Estimates, from a fitted model

# ML-estimated Vickers hardness [gigapascals]; ML-estimated enthalpy of formation [eV/atom]; ML-estimated α_L [10⁻⁶/K]; ML-estimated incompressibility [GPa]; ML-estimated volume per atom [Å³ per atom]
Ge0.92Si0.08Cl4: 0.82, -1.11, 30, 7.8, 29.9
platinum palladium tin selenide Pt₀.₉₉Pd₀.₀₆Sn₀.₀₂Se₂ [No. 164]: 1.50, -0.36, 10, 51, 20.4
Al-Mg-Ni compound Al₉MgNi₁₀: 3.41, -0.59, 14, 151, 12.30
O9 Te2 Zn3: 7.0, -1.45, 9, 155, 11.16
lanthanum holmium tantalum oxide LaHo₂TaO₇: 8.6, -3.73, 9, 146, 13.74
lithium carbide LiC₈: 16.2, -0.01, 11, 124, 8.68
VGaCoNi [F-43m]: 5.8, -0.27, 14, 188, 12.17
manganese silver sulfide MnAg₆S₄: 0.68, -0.30, 18, 62, 19.37
calcium yttrium copper sulfide CaYCuS₃: 2.89, -1.90, 14, 64, 20.6
potassium nickel sulfide K₂NiS₂: 1.39, -1.02, 28, 26.7, 26.0
Sm0.8Ho0.2: 0.65, -0.05, 12, 38.1, 32.6
chromium cobalt nickel germanide CrCoNiGe: 5.2, -0.22, 13, 183, 11.85
aluminum europium selenide Al₄EuSe₇: 3.04, -1.34, 10, 38.0, 25.5
Pd-Ag-Cu-Sn compound Pd₂.₄₅₆Ag₀.₅₉₈₄Cu₀.₁₀₅₆Sn₀.₈₄: 3.85, -0.42, 15, 146, 15.89
Zr-In-Y compound Zr₂InY: 2.53, -0.36, 10, 74, 24.3
TiGeO4: 11.1, -2.60, 6.9, 215, 10.06
Sn-Ni compound Sn₂Ni: 3.73, -0.24, 16, 96, 19.43
barium iron germanide BaFeGe: 3.40, -0.38, 16, 35.4, 25.6
B1 La1 P3: 6.8, -0.87, 9, 75, 18.71
Al4 Co1 Fe1 Ni1 Sb1 [No. 221]: 6.2, -0.41, 12, 130, 14.54
B₀.₆Si₀.₅Rh: 12.4, -0.60, 10, 243, 11.26
gallium cobalt germanide Ga₀.₂Co₁.₂₅Ge₀.₈: 7.4, -0.24, 13, 168, 12.55
cerium silicide CeSi₆: 7.1, -0.26, 9, 98, 18.79
SrSiRh [P213]: 4.36, -0.79, 11, 81, 22.2
hafnium zinc molybdenum carbide HfZnMo₂C₂: 6.5, -0.46, 8.0, 208, 12.87
B1 Te1 Ti2: 7.5, -0.83, 10, 124, 15.86
Na₀.₂₄Ag₃.₇₆GeO₄: 2.21, -0.83, 13, 73, 14.86
thulium yttrium chloride Tm₀.₀₁Y₀.₉₉Cl₃: 1.03, -2.63, 21, 18.7, 31.0
Fe1 H6 N1 O8 V2: 2.86, -1.46, 14, 45.6, 9.83
CsAs2S3: 0.55, -0.58, 30, 12.6, 29.2
I1 Rb1 Te5 Zr1: 1.15, -0.79, 24, 16.6, 36.8
ScB₀.₅₅Pt₃C₀.₄₅: 6.6, -0.78, 9, 217, 14.15